Neural-network predictions for materials that may not exist:

At the ML-HSE06 level, the (100) facet of Sr(H2PO2)2 (space group C2/c) (from the bulk band edges) shows a VBM depth below vacuum of 7.01 eV.
At the ML-r²SCAN+U and HSE06 level, BaTaV2Ga2F11 (space group P2_1/m) shows a high-frequency dielectric constant of 2.87.
According to ML-HSE06, LaIrAl6 (space group P4/mmm) has an estimated VBM–CBM gap of 0.00 eV.
According to ML-r2SCAN, amorphous Se55C45 at 2.608 g/cm³ (remark: a learned potential made the glass) has an ε(0) of 10.3.
According to ML-r2SCAN, Be2Ge7S16 (space group I-42m) (temperature: 300) has a Tr(κ_L)/3 of the isotopically pure material at 300 K (BTE, r2SCAN functional) of 2.99 W/(m K).
At the ML-r2SCAN level, RuO2 on AlSb(110) shows an interface energy E_int of -4.84 J/m2.
At the ML-r²SCAN+rVV10 level, Fd-3m LaRh2(111) on Fm-3m Pb(111) (remark: this method failed a lab check) shows an ideal work of separation of 2.10 J/m2.
At the ML-HSE06 + SOC level, AlAs/Al0.625Ga0.375P on GaAs(001) (remark: this method failed a lab check) shows a CBO (second layer − the first layer) of -0.26 eV.
According to ML-r2SCAN, Sc2ZrO5 (space group Cmcm) has a Tr(κ_L)/3 of the isotopically pure material at 300 K (BTE, r2SCAN functional) of 11.9 W/(m K).
According to ML-r2SCAN, the (0001) facet of Ba2Pb2ZrO6 (space group R-3) (from the bulk band edges) has a VBM depth below vacuum of 3.82 eV.
At the ML-r²SCAN+rVV10 with HSE06 band edges level, monolayer MoTe2 on VN(100) (remark: this method failed a lab check) shows an electron injection barrier of 0.30 eV.
According to ML-r²SCAN+rVV10 with HSE06 band edges, a F-on-Se substitution in Hg3Se2Cl2 (space group I2_13) (growth conditions giving the lowest defect formation energy) (remark: further charges may be stable) has a defect formation energy with E_F halfway between the VBM and CBM of 0.66 eV.
According to ML-r2SCAN, K2Zn3Hg3Se7S4 (space group R-3m) has a hole mass of 1.71 m₀.
At the ML-r²SCAN with HSE06's shift level, melt-quenched amorphous Al0.7Hf0.13Si0.11Mg0.06O1.59 (remark: a learned potential made the glass; this method failed a lab check) shows an estimated Tauc bandgap E_g of 5.98 eV.
According to ML-r²SCAN+rVV10 with HSE06 band edges, a vacancy on the S sublattice in Sn3As2S6 (space group P-3) (remark: further charges may be stable) has a (−1/0) CTL above the VBM of 0.50 eV.
According to ML-r2SCAN, KRaBP2O8 (space group Cc) (at 300 K) has an isotope-pure lattice thermal conductivity (LTC) of 1.04 W/(m K).